Surrogate-model predictions

ML-r²SCAN+rVV10 predicts that NbIr₃(111) on Pt(111) has a work of interfacial separation of 5.4 J/m^2.
ML-r²SCAN+rVV10 gives Cmce Ga(111) on R-3m Sb2Te2Se(0001) (remark: this method failed a lab check: work of separation) a work of interfacial separation of 0.5 J/m^2.
ML-r²SCAN+rVV10 predicts that I4/mcm Zr2Ni(101) on C2/m BaBiO3(010) (remark: this method failed a lab check: work of separation) has a work of interfacial separation of 4.3 J/m^2.
ML-r²SCAN+rVV10 gives Co₂FeAl(111) on TiRu(110) a work of interfacial separation of 4.3 J/m^2.
ML-r²SCAN+rVV10 gives YZn(100) on NbC(100) a work of interfacial separation of 2.7 J/m^2.
ML-r²SCAN+rVV10 gives Pd₃B(010) on Si(110) (remark: this method failed a lab check: work of separation) a work of interfacial separation of 3.2 J/m^2.
ML-r²SCAN+rVV10 predicts that HfRu(110) on ZrB₁₂(110) has a work of interfacial separation of 4.4 J/m^2.
ML-r²SCAN+rVV10 gives P-31c Ti3O(0001) on P63/mmc Co(0001) a work of interfacial separation of 5.3 J/m^2.
ML-r²SCAN+rVV10 gives PaAs(100) on BaZnF₄(010) (remark: this method failed a lab check: work of separation) a work of interfacial separation of 0.7 J/m^2.
ML-r²SCAN+rVV10 predicts that Pt(110) on ScS(100) has a work of interfacial separation of 3.2 J/m^2.
ML-r²SCAN+rVV10 gives ScTaO₄(010) on SrZrN₂(101̄4) a work of interfacial separation of 1.2 J/m^2.
ML-r²SCAN+rVV10 predicts that Nb₃Al₂C(100) on LaSb(100) has a work of interfacial separation of 1.9 J/m^2.
ML-r²SCAN+rVV10 gives VIr₃(110) on MgSiAs₂(100) (remark: this method failed a lab check: work of separation) a work of interfacial separation of 3 J/m^2.
ML-r²SCAN+rVV10 predicts that Fe₄N(100) on YGa₂(0001) has a work of interfacial separation of 3.4 J/m^2.
ML-r²SCAN+rVV10 gives SnO₂(110) on NaI(110) a work of interfacial separation of 0.5 J/m^2.
ML-r²SCAN+rVV10 gives BaO₂(001) on ZnGa₂S₄(100) a work of interfacial separation of 0.3 J/m^2.
ML-r²SCAN+rVV10 gives I4/mmm In(101) on Fm-3m LaH2(110) a work of interfacial separation of 1.3 J/m^2.
ML-r²SCAN+rVV10 predicts that GdSb(100) on TbZn(111) has a work of interfacial separation of 2.1 J/m^2.
ML-r²SCAN+rVV10 gives P-3m1 Sb2Te(0001) on Amm2 SrNb6O16(010) (remark: this method failed a lab check: work of separation) a work of interfacial separation of 0.5 J/m^2.
ML-r²SCAN+rVV10 gives TiB(001) on RuO₂(110) a work of interfacial separation of 6.4 J/m^2.
ML-r²SCAN+rVV10 gives CaCd₂P₂(0001) on CuPN₂(100) a work of interfacial separation of 1.8 J/m^2.
ML-r²SCAN+rVV10 predicts that Cmcm ZrSi2(010) on R-3c Al2O3(11-23) (remark: this method failed a lab check: work of separation) has a work of interfacial separation of 2.1 J/m^2.
ML-r²SCAN+rVV10 gives P4/nmm ZrS(001) on Fd-3m SrPd2(110) a work of interfacial separation of 1.5 J/m^2.
ML-r²SCAN+rVV10 gives bcc W(100) on TiTc(111) a work of interfacial separation of 6.3 J/m^2.